| Crystal | Space group | Method | Result |
|---|---|---|---|
| Ca3B3N5 | No. 2 | ML-r2SCAN shifted to the HSE06 gap | direct absorption onset at α = 1 μm⁻¹ 4.30 eV |
| Ta2MgIr | P4/mmm | ML-r2SCAN meta-GGA | lowest free-carrier plasma energy 4.00 eV |
| Sm2Zr3Ga12GeRh5 | No. 38 | ML-r2SCAN meta-GGA | maximum plasma frequency 3.84 eV |
| Ag3Ge5As6 | No. 82 | ML-r2SCAN with spin–orbit coupling | valence-band spin-splitting energy 8.42 meV |